Estimates from a network trained on simulations (not first-principles results).

## AuScY2N in P4/mmm
ML-r2SCAN meta-GGA results
plasma energy ħω_p: 3.17 eV

## SnNi2 in Pmmn
ML-r2SCAN meta-GGA results
plasma energy ħω_p: 4.49 eV

## Zn4AgLa2Ge3 in P-4m2
ML-r2SCAN meta-GGA results
plasma energy ħω_p: 3.10 eV

## Zr15Bi2AsP6Pd12 in I4/mmm
ML-r2SCAN meta-GGA results
plasma energy ħω_p: 2.52 eV